Rough figures, taken from calculations and perturbed at random

tetragonal SrTiO3 in No. 140, vacant oxygen site neighboring an iron dopant on a titanium site; approximate HSE06 (remark: sensitive to the host's soft mode; the perfect host can distort, which the reference lacks); transition level above valence band (+4/+3) 0.85 eV
B1 MgO, vacant magnesium site neighboring a vacant magnesium site; approximate HSE06 (remark: the host may rearrange around v_Mg–v_Mg(+1); a lower state of v_Mg–v_Mg(+1) may be missing; v_Mg–v_Mg(0) can rearrange into a lower defect; the host may rearrange around v_Mg–v_Mg(0)); transition level above valence band (+1/0) -0.04 eV
monoclinic HfO2 in No. 14, nitrogen dopant on an oxygen site neighboring a fluorine dopant on an oxygen site; approximate HSE06; transition level above valence band (0/-1) 5.7 eV
HfSiO4 in I41/amd, La on Hf's site next to N on O's site; approximate HSE06 (remark: La_Hf–N_O(+4) may not be converged; the host may rearrange around La_Hf–N_O(+3); the host may rearrange around La_Hf–N_O(+4)); transition level above valence band (+4/+3) 1.57 eV
m-ZrO2, nitrogen dopant on an oxygen site neighboring a hafnium dopant on a zirconium site; approximate HSE06 (remark: Hf_Zr–N_O(+5) may not be converged); transition level above valence band (+5/+4) 0.55 eV
alpha-quartz SiO2 in P3221, N on O's site next to N on O's site; approximate HSE06 (remark: the host may rearrange around N_O–N_O(0); N_O–N_O(0) may not be converged); transition level above valence band (0/-1) 4.49 eV
monoclinic ordered Hf0.5Zr0.5O2 in No. 7, tungsten dopant on a hafnium site neighboring a lanthanum dopant on a zirconium site, ordered alloy; approximate HSE06; transition level above valence band (0/-1) 3.38 eV
zinc-blende GaP, nitrogen dopant on a phosphorus site neighboring a nitrogen dopant on a phosphorus site; approximate HSE06 (remark: at or just beyond a band edge in HSE06); transition level above valence band (-1/-2) 2.17 eV
α-BeO, fluorine dopant on an oxygen site neighboring a boron dopant on a beryllium site; approximate HSE06 (remark: B_Be–F_O can rearrange into a lower defect); transition level above valence band (-1/-2) 7.45 eV
beta-Ga2O3, magnesium dopant on a gallium site neighboring a calcium dopant on a gallium site; approximate HSE06 (remark: the host may rearrange around Ca_Ga–Mg_Ga(+1)); transition level above valence band (+1/0) 0.87 eV
4H-SiC in P63mc, C on Si's site next to O on C's site; approximate HSE06; transition level above valence band (+2/+1) 1.24 eV
α-Al2O3 in No. 167, hydrogen interstitial neighboring a fluorine dopant on an oxygen site; approximate HSE06 (remark: a lower state of F_O–H_i(+3) may be missing); transition level above valence band (+3/+2) -0.19 eV
wurtzite AlN in P63mc, Mg on Al's site next to S on N's site; approximate HSE06 (remark: at or just beyond a band edge in HSE06); transition level above valence band (0/-1) 5.79 eV
beta-Si3N4 in No. 176, vacant nitrogen site neighboring a carbon dopant on a silicon site; approximate HSE06 (remark: C_Si–v_N can rearrange into a lower defect); transition level above valence band (+3/+1) 0.25 eV
hexagonal La2O3, carbon dopant on a lanthanum site; approximate HSE06 (remark: C_La(-3) can rearrange into a lower defect; C_La can rearrange into a lower defect; the host may rearrange around C_La(-4); the host may rearrange around C_La(-3)); transition level above valence band (-3/-4) 4.07 eV
2H-WSe2, chlorine dopant on a selenium site neighboring a chlorine dopant on a selenium site; approximate HSE06 (remark: Cl_Se–Cl_Se(+2) has its parts in two layers); transition level above valence band (+2/0) 0.69 eV